Estimates, from a fitted model

For each compound: ML-estimated Debye temperature [kelvin]; ML-estimated linear thermal expansivity [ppm/°C]; ML-estimated formation enthalpy [eV/atom]; ML-estimated volume per atom [Å³]
ZrTa: 164 6.4 -0.04 20.5
Ir0.94Pt0.06Te2: 201 11.0 -0.30 23.7
Ta2Te: 207 9.5 -0.26 21.1
LuO2Ru: 331 6.9 -2.40 12.88
FeAu2Te2: 153 15.6 -0.08 22.7
YGe3Pd: 275 13.2 -0.68 18.87
V0.08Mo0.92Pt7 (P-6m2): 255 8.9 -0.12 15.01
NdNbTaO: 252 7.9 -1.37 17.73
HfNbV (Im-3m): 209 7.6 -0.06 18.33
Tm6MgSe2: 218 13.0 -0.91 25.7
TiNbVMo: 342 8.2 -0.09 16.10
SrGa0.59Mn0.41Si: 313 14.2 -0.49 23.7
CuGdHo: 189 14.2 -0.21 24.8
Al0.02CrSi0.98Ni: 495 12.2 -0.42 12.02
PrRhSb: 241 12.3 -1.03 22.5
TaY2: 221 8.5 0.03 27.0
LuMn6Ga0.81Ge5.19: 428 13.0 -0.31 14.86
Ce2Rh3P4: 336 11.3 -1.22 17.14
Yb2TiMo: 171 13.1 0.00 23.7
CoTe2Pd2 (P21/m): 214 14.6 -0.31 18.44
NaSn2Sb2 (R-3m): 172 20.8 -0.20 30.1
Sr3Ga2Sb4: 213 14.7 -0.79 31.4
NiSi2.93B0.07P4: 551 6.1 -0.33 17.25
CeCu2C1.8Ge0.2: 329 11.4 -0.18 14.28
ZrRhAl: 286 10.3 -0.89 17.02
ScSnRh: 310 12.1 -0.93 18.61
Re2BiTeRh2: 208 9.5 -0.07 18.72
AlNi3Si: 423 12.0 -0.59 11.64
Ba5Ga4.25Ge0.75Pb: 183 18.1 -0.54 32.3
ErFe2S: 308 11.5 -0.81 15.74
Cr2Si: 678 10.5 -0.28 12.05
ScGeRu2: 441 9.6 -0.70 14.59